Machine-learning estimates, not calculations

4H-SiC (space group P63mc, hexagonal), diffusion of C-site Zr via C vacancies, q=+2; estimated DFT (r2SCAN); migration barrier: 5.54 eV
ZrO2 (space group P42/nmc), Zn migration by the interstitial mechanism, tetragonal, charge +2; ML-estimated DFT (r2SCAN); migration barrier: 1.75 eV